1. TlGaBi (Pnma): ML-r²SCAN+rVV10 real permittivity ε′ at 633 nm -15.4
2. YAl2Ir (R-3m): ML-DFT-r2SCAN real permittivity ε′ at 633 nm -2.1
3. MgIn5 (Amm2): ML-DFT-r2SCAN real permittivity ε′ at 633 nm -43.6
4. Y4GaBSb (Cmcm): ML-DFT-r2SCAN real permittivity ε′ at 633 nm 2.3
5. Ge4AlSe3 (Cmmm): ML-DFT-r2SCAN real permittivity ε′ at 633 nm 10.8
6. YMn2NbIn2Ru2 (P4mm): ML-DFT-r2SCAN real permittivity ε′ at 633 nm 5.6
7. LaPd7P2 (I4/mmm): ML-DFT-r2SCAN real permittivity ε′ at 633 nm 5.5
8. Y3GaAl2 (P-6): ML-DFT-r2SCAN real permittivity ε′ at 633 nm -0.8
9. Rh2Zn6Ga (P21): ML-DFT-r2SCAN real permittivity ε′ at 633 nm -0.9
10. ScZrBAu (P4mm): ML-DFT-r2SCAN real permittivity ε′ at 633 nm 0.6
11. W2NiV (I4/mmm): ML-DFT-r2SCAN real permittivity ε′ at 633 nm -0.9
12. La2RhSn3 (Cm): ML-DFT-r2SCAN real permittivity ε′ at 633 nm 0.8
13. LiCu5 (Amm2): ML-DFT-r2SCAN real permittivity ε′ at 633 nm -12.9
14. Hf5Mn4Al (P4/mmm): ML-DFT-r2SCAN real permittivity ε′ at 633 nm 4.1
15. CaNiSn9 (P63/mmc): ML-DFT-r2SCAN real permittivity ε′ at 633 nm -20.6
16. ordered Al0.4InGa0.6RuPt (F-43m): ML-DFT-r2SCAN real permittivity ε′ at 633 nm 0.7
17. HfCuBi (I4/mmm): ML-r²SCAN+rVV10 real permittivity ε′ at 633 nm 0.9
18. Y8Ag7SO7 (P42/mmc): ML-DFT-r2SCAN real permittivity ε′ at 633 nm 1.3
19. Sc3AgC (I4/mcm): ML-DFT-r2SCAN real permittivity ε′ at 633 nm 9.6
20. Y2Pd4PtAl3 (P-4m2): ML-DFT-r2SCAN real permittivity ε′ at 633 nm -8.2
21. CrFe14Ir (Pcc2): ML-DFT-r2SCAN real permittivity ε′ at 633 nm -2.3
22. TiIrPtMg (I-4m2): ML-DFT-r2SCAN real permittivity ε′ at 633 nm 6.3
23. Nb4FeGe5B7 (R-3m): ML-DFT-r2SCAN real permittivity ε′ at 633 nm 3.7
24. La4Ce3Cu8Si24 (I4/mmm): ML-DFT-r2SCAN real permittivity ε′ at 633 nm 0.8
25. NaB (P63/mmc): ML-DFT-r2SCAN real permittivity ε′ at 633 nm -3.3
26. NiCu6Sn (P-6m2): ML-DFT-r2SCAN real permittivity ε′ at 633 nm -13.7
27. Ho2RuGe6 (Cmmm): ML-DFT-r2SCAN real permittivity ε′ at 633 nm 1.2
28. Y12In6Ga2PoTe3 (Immm): ML-r²SCAN+rVV10 real permittivity ε′ at 633 nm 1.6
29. Cr4SAsC2 (P-6): ML-DFT-r2SCAN real permittivity ε′ at 633 nm 5.0
30. CaNi3La9 (Pmc21): ML-DFT-r2SCAN real permittivity ε′ at 633 nm -8.6
31. NRh2Ni (Amm2): ML-DFT-r2SCAN real permittivity ε′ at 633 nm -7.9
32. Ca2NiBi (P4/mmm): ML-r²SCAN+rVV10 real permittivity ε′ at 633 nm -5.0